PtInAl$_5$ (P4/mmm)
functional: ML-r²SCAN
hyperbolic spectral bandwidth Δ(ħω): 0.000 eV

La$_4$AsTeSe$_2$ (P2/m)
functional: ML-r2SCAN+rVV10
hyperbolic spectral bandwidth Δ(ħω): 0.000 eV

PdSrPt$_4$Sn$_2$ (Pmm2)
functional: ML-r²SCAN
hyperbolic spectral bandwidth Δ(ħω): 0.000 eV

Li$_3$Y$_7$Ga$_2$Ge$_8$ (F222)
functional: ML-r²SCAN
hyperbolic spectral bandwidth Δ(ħω): 0.000 eV

MgIr$_2$Si (P4/mmm)
functional: ML-r²SCAN
hyperbolic spectral bandwidth Δ(ħω): 0.000 eV

Zn$_2$Pd$_5$Pt$_7$Au$_4$ (C222$_1$)
functional: ML-r²SCAN
hyperbolic spectral bandwidth Δ(ħω): 0.000 eV

VRh2Pt (Cmcm)
functional: ML-r²SCAN
hyperbolic spectral bandwidth Δ(ħω): 0.000 eV

InAl2As2 (I4/mmm)
functional: ML-r²SCAN
hyperbolic spectral bandwidth Δ(ħω): 0.104 eV

Hf2RhMg6 (C2/m)
functional: ML-r²SCAN
hyperbolic spectral bandwidth Δ(ħω): 0.000 eV

NaFe$_3$Al$_9$ (C2/m)
functional: ML-r²SCAN
hyperbolic spectral bandwidth Δ(ħω): 0.000 eV

LiB$_2$C (R$\bar{3}$m)
functional: ML-r²SCAN
hyperbolic spectral bandwidth Δ(ħω): 0.303 eV

La2PdRhSn4 (Pmma)
functional: ML-r²SCAN
hyperbolic spectral bandwidth Δ(ħω): 0.000 eV

HfZr6Zn2 (P-1)
functional: ML-r²SCAN
hyperbolic spectral bandwidth Δ(ħω): 0.000 eV

Er2Ni2Ga (Immm)
functional: ML-r²SCAN
hyperbolic spectral bandwidth Δ(ħω): 0.000 eV

Sc$_4$Ag$_3$Zn$_2$ (C2/m)
functional: ML-r²SCAN
hyperbolic spectral bandwidth Δ(ħω): 0.000 eV

Sc$_3$PtIn$_3$Sn$_2$ (P$\bar{6}$2m)
functional: ML-r²SCAN
hyperbolic spectral bandwidth Δ(ħω): 0.000 eV

CaSnGe (Cmcm)
functional: ML-r²SCAN
hyperbolic spectral bandwidth Δ(ħω): 0.000 eV

Sr$_3$Mg$_2$Ni$_2$Sb$_3$Ir$_4$ (I$\bar{4}$2m)
functional: ML-r²SCAN
hyperbolic spectral bandwidth Δ(ħω): 0.000 eV

LaYMgCu (Amm2)
functional: ML-r²SCAN
hyperbolic spectral bandwidth Δ(ħω): 0.000 eV

YZn$_2$Ge$_4$ (C2/c)
functional: ML-r²SCAN
hyperbolic spectral bandwidth Δ(ħω): 0.000 eV

Co$_3$Si$_4$ (Pnma)
functional: ML-r²SCAN
hyperbolic spectral bandwidth Δ(ħω): 0.181 eV

Pd$_3$Sn$_2$Ge (P2$_1$/m)
functional: ML-r²SCAN
hyperbolic spectral bandwidth Δ(ħω): 0.000 eV

VRu$_3$ (Pmmn)
functional: ML-r²SCAN
hyperbolic spectral bandwidth Δ(ħω): 0.000 eV

Sc$_3$CuGa$_3$Ge$_2$ (P$\bar{6}$2m)
functional: ML-r²SCAN
hyperbolic spectral bandwidth Δ(ħω): 0.000 eV

HoPdZn (Pnma)
functional: ML-r²SCAN
hyperbolic spectral bandwidth Δ(ħω): 0.000 eV

YTaAl (Imma)
functional: ML-r²SCAN
hyperbolic spectral bandwidth Δ(ħω): 0.000 eV

NbIn (P212121)
functional: ML-r²SCAN
hyperbolic spectral bandwidth Δ(ħω): 0.000 eV

Ni$_5$RhZn$_6$ (Cmmm)
functional: ML-r²SCAN
hyperbolic spectral bandwidth Δ(ħω): 0.000 eV

RbGd$_2$Se$_6$ (Immm)
functional: ML-r²SCAN
hyperbolic spectral bandwidth Δ(ħω): 1.364 eV

MgAl$_4$Co$_5$ (P4/mmm)
functional: ML-r²SCAN
hyperbolic spectral bandwidth Δ(ħω): 0.000 eV

NiPd$_3$Ge$_2$ (Ibam)
functional: ML-r²SCAN
hyperbolic spectral bandwidth Δ(ħω): 0.000 eV

Hf$_3$Pd$_2$Ag$_3$ (P$\bar{6}$2m)
functional: ML-r²SCAN
hyperbolic spectral bandwidth Δ(ħω): 0.000 eV